Estimated by a model fitted to DFT

At the ML-HSE06 level, Na_{Ti}–Cr_{i} in rutile TiO2 (P4_2/mnm) shows a pair binding energy for (Na_{Ti}–Cr_{i})[+2] from Na_{Ti}[-1] + Cr_{i}[+3] (> 0 is attractive) of 0.63 eV. According to ML-estimated r²SCAN, diffusion of the Ni_{Ga}-Va_{Ga} complex in zinc-blende GaAs (q = 0) has a migration barrier of 2.36 eV. According to ML-predicted HSE06, diffusion of the Co_{Si}-Va_{Si} complex in 3C-SiC (q = +2) has a migration barrier of 5.75 eV. At the ML-estimated HSE06 level, O_{Hf}–Ni_{i} in monoclinic HfO2 (remark: shallow levels aren't counted) shows an ε(+1/0) − Ev of 2.5 eV. At the surrogate r²SCAN level, migration of the Co interstitial in wurtzite AlN (q = +3) shows a migration barrier of 2.77 eV. According to ML-predicted HSE06, As_{Zr}–Hf_{Zr} in baddeleyite (ZrO2) (remark: shallow levels aren't counted) has an ε(-1/-3) − Ev of 4.6 eV. According to ML-estimated HSE06, Fe_{Zr}–Na_{i} in monoclinic ordered Hf0.5Zr0.5O2 (Pc) (chemically ordered alloy) has a pair binding energy for (Fe_{Zr}–Na_{i})[0] from Fe_{Zr}[-1] + Na_{i}[+1] (> 0 is attractive) of 0.55 eV. At the estimated HSE06 level, Fe_{B}–Ti_{B} in cubic BN (F-43m) (remark: shallow levels aren't counted) shows an ε(+2/+1) − Ev of 0.1 eV. According to ML-predicted HSE06, Be_{Mo}–C_{S} in 2H-MoS2 (P6_3/mmc) has a pair binding energy for (Be_{Mo}–C_{S})[+1] from Be_{Mo}[0] + C_{S}[0] + h⁺ (> 0 is attractive) of 1.52 eV. According to ML-estimated HSE06, S_{O}–Fe_{i} in beta-Ga2O3 has a pair binding energy for (S_{O}–Fe_{i})[+2] from S_{O}[0] + Fe_{i}[+2] (> 0 is attractive) of 0.14 eV. At the estimated HSE06 level, Ga on Si's site next to P on O's site in α-quartz SiO2 (P3221) shows a pair binding energy for neutral defects (> 0 is attractive) of 3.59 eV. According to ML-estimated HSE06, N_{O}–Zr_{In} in monoclinic InGaZnO4 (P2/m) (chemically ordered alloy) has a pair binding energy for neutral defects (> 0 is attractive) of 1.4 eV. According to ML-predicted HSE06, Va_{Al}–Va_{Al} in zinc-blende AlAs (remark: shallow levels aren't counted) has an ε(-3/-4) − Ev of 1.78 eV. At the surrogate HSE06 level, As_{Si}–Pd_{Si} in diamond cubic Si shows a pair binding energy for (As_{Si}–Pd_{Si})[0] from As_{Si}[+1] + Pd_{Si}[-1] (> 0 is attractive) of 0.77 eV. At the estimated HSE06 level, migration of the Ta interstitial in zinc-blende ZnSe (q = +3) shows a migration barrier of 1.4 eV. According to estimated HSE06, Ca_{Zn}–Cd_{Zn} in zincite (ZnO) (remark: shallow levels aren't counted) has an ε(+1/0) − Ev of 0.34 eV. At the ML-estimated HSE06 level, Ag on Ca's site next to interstitial F in CaF2 (Fm-3m) shows a pair binding energy for (Ag_{Ca}–F_{i})[0] from Ag_{Ca}[0] + F_{i}[0] (> 0 is attractive) of 0.75 eV. At the ML-predicted HSE06 level, F_{O}–W_{La} in hexagonal La2O3 shows a pair binding energy for (F_{O}–W_{La})[0] from F_{O}[+1] + W_{La}[-1] (> 0 is attractive) of 0.37 eV. According to ML-estimated r²SCAN, diffusion of the C_{Te}-Va_{Te} complex in zinc-blende ZnTe (q = 0) has a migration barrier of 1.91 eV. At the estimated HSE06 level, Be_{Al}–Ti_{Al} in α-Al2O3 (R-3c) (remark: shallow levels aren't counted) shows an Ec − ε(0/-1) of 3.48 eV. According to ML-estimated HSE06, Se_{N}–Y_{Ga} in wurtzite GaN (P6_3mc) has a pair binding energy for neutral defects (> 0 is attractive) of -0.18 eV. At the ML-estimated r²SCAN level, migration of the C interstitial in rock-salt MgO (q = -2) shows a migration barrier of 2.17 eV. At the surrogate r²SCAN level, diffusion of the S_{O}-Va_{O} complex in zircon-type HfSiO4 (q = +1) shows a migration barrier of 3.53 eV. At the ML-estimated HSE06 level, migration of the Cu interstitial in tetragonal SnO (q = +2) shows a migration barrier of 0.71 eV. At the ML-estimated HSE06 level, Hf_{Si}–Sn_{Si} in beta-Si3N4 (P6_3/m) shows a pair binding energy for EF = Ev + Eg/2 (> 0 is attractive) of -0.1 eV. According to estimated HSE06, Al_{Ge}–Si_{Ge} in tetragonal GeO2 (remark: shallow levels aren't counted) has an ε(0/-1) − Ev of 0.38 eV. According to surrogate HSE06, Cu_{In}–Ge_{In} in bixbyite In2O3 (Ia-3) has a pair binding energy for EF = Ev + Eg/2 (> 0 is attractive) of 0.54 eV. At the surrogate r²SCAN level, migration of the Nb interstitial in bixbyite Y2O3 (q = +2) shows a migration barrier of 2.24 eV. At the ML-predicted r²SCAN level, migration of the Be interstitial in bulk 2H-WS2 (q = +2) shows a migration barrier of 0.63 eV. According to ML-r²SCAN, Fe migration by the interstitial mechanism in WSe2 (P63/mmc) (bulk 2H, charge 0) has a migration barrier of 1.07 eV. At the estimated HSE06 level, Pt on C's site next to interstitial F in C (Fd-3m) (remark: shallow levels aren't counted) shows an Ec − ε(0/-1) of 2.93 eV. At the estimated r²SCAN level, migration of the vanadium interstitial in zinc-blende ZnS (q = +2) shows a migration barrier of 1.31 eV.